{"compound": "LiLa24In6Co3Pt3", "space_group": "R-3m", "method": "ML-r2SCAN", "imaginary part of the dielectric constant due to interband transitions at 3 eV": 10.5}
{"compound": "ZrLi6Zn", "space_group": "C2/m", "method": "ML-r2SCAN", "imaginary part of the dielectric constant due to interband transitions at 3 eV": 5.85}
{"compound": "Sc6SnTe2Se3", "space_group": "C2/m", "method": "ML-r2SCAN", "imaginary part of the dielectric constant due to interband transitions at 3 eV": 7.16}
{"compound": "tantalum nickel ruthenium silicide (Ta2Ni2RuSi)", "space_group": "Cmcm", "method": "ML-r2SCAN", "imaginary part of the dielectric constant due to interband transitions at 3 eV": 19.1}
{"compound": "intermetallic Y2NiCu", "space_group": "P2_1/m", "method": "ML-r2SCAN", "imaginary part of the dielectric constant due to interband transitions at 3 eV": 9.6}
{"compound": "ruthenium copper oxide (Ru3Cu3O)", "space_group": "Fd-3m", "method": "ML-r2SCAN", "imaginary part of the dielectric constant due to interband transitions at 3 eV": 17.3}
{"compound": "cesium tungsten telluride (CsW3Te3)", "space_group": "P6_3/m", "method": "ML-r2SCAN+rVV10", "imaginary part of the dielectric constant due to interband transitions at 3 eV": 11.9}
{"compound": "YGa3As3Pd6Pb2", "space_group": "I4/mmm", "method": "ML-r2SCAN", "imaginary part of the dielectric constant due to interband transitions at 3 eV": 11.9}
{"compound": "LaNiPtZn", "space_group": "P-42m", "method": "ML-r2SCAN", "imaginary part of the dielectric constant due to interband transitions at 3 eV": 11.5}
{"compound": "Ba9Eu3V12Ag9Pd2", "space_group": "P21/m", "method": "ML-r2SCAN", "imaginary part of the dielectric constant due to interband transitions at 3 eV": 9.7}
{"compound": "yttrium rhodium antimonide (Y2RhSb)", "space_group": "Amm2", "method": "ML-r2SCAN+rVV10", "imaginary part of the dielectric constant due to interband transitions at 3 eV": 11.8}
{"compound": "MgNbGeCo", "space_group": "F-43m", "method": "ML-r2SCAN", "imaginary part of the dielectric constant due to interband transitions at 3 eV": 19.2}